Estimated by a model fitted to DFT

At the ML-estimated r2SCAN+rVV10 level, Pnma NiSi(001) on F4̄3m ZnTe(110) (remark: this method failed a lab check: work of separation) shows a separation work of 0.89 J/m^2.
According to ML-estimated r2SCAN+rVV10, Fd-3m MgAl2O4(110) on Fm-3m ThO2(110) has a separation work of 1.46 J/m^2.
At the ML-estimated r2SCAN+rVV10 level, Pm-3n W(111) on R-3m RbSmO2(0001) (remark: this method failed a lab check: work of separation) shows a separation work of 0.63 J/m^2.
According to ML-estimated r2SCAN+rVV10, Pnma Sr₃SiO(010) on F4̄3m BeS(110) has a separation work of 0.97 J/m^2.
According to ML-estimated r2SCAN+rVV10, Fm3̄m Yb(110) on Fd3̄m LaRu₂(100) has a separation work of 2.41 J/m^2.
At the ML-estimated r2SCAN+rVV10 level, R3̄m NaTmS₂(101̄4) on P4/nmm BiOCl(001) shows a separation work of 0.54 J/m^2.
According to ML-estimated r2SCAN+rVV10, Nb(110) on BN(0001) (layered boron nitride structure) (remark: this method failed its lab check) has an ideal work of separation (W_sep) of 0.45 J/m^2.
At the ML-estimated r2SCAN+rVV10 level, Fm3̄m TiN(100) on C2/m Ga₄GeO₈(001) (remark: this method failed a lab check: work of separation) shows a separation work of 1.69 J/m^2.
According to ML-estimated r2SCAN+rVV10, Fd3̄m LiGa(100) on Pnma YCuS₂(100) (remark: this method failed a lab check: work of separation) has a separation work of 0.85 J/m^2.
According to ML-estimated r2SCAN+rVV10, Fd3̄m LaRh₂(110) on F4̄3m GaP(110) (remark: this method failed a lab check: work of separation) has a separation work of 2.48 J/m^2.
According to ML-estimated r2SCAN+rVV10, Fd3̄m YIr₂(100) on Cmc2₁ Ge₂ON₂(110) (remark: this method failed a lab check: work of separation) has a separation work of 3.75 J/m^2.
At the ML-estimated r2SCAN+rVV10 level, I4/mmm TaNi₂(110) on P3̄m1 Ta₂C(101̄0) shows a separation work of 5.13 J/m^2.
At the ML-estimated r2SCAN+rVV10 level, P6/mmm ZrB₂(112̄0) on Cmce P(010) (remark: this method failed a lab check: work of separation) shows a separation work of 1.82 J/m^2.
At the ML-estimated r2SCAN+rVV10 level, Pa3̄ PdSb₂(100) on I4/mmm Pa(110) shows a separation work of 2.45 J/m^2.
According to ML-estimated r2SCAN+rVV10, Fm3̄m Li₂Se(110) on R3̄c PrAlO₃(112̄0) has a separation work of 1.16 J/m^2.
According to ML-estimated r2SCAN+rVV10, Pnma Nb2C(100) on P-31c Ti6O(10-10) has a separation work of 4.67 J/m^2.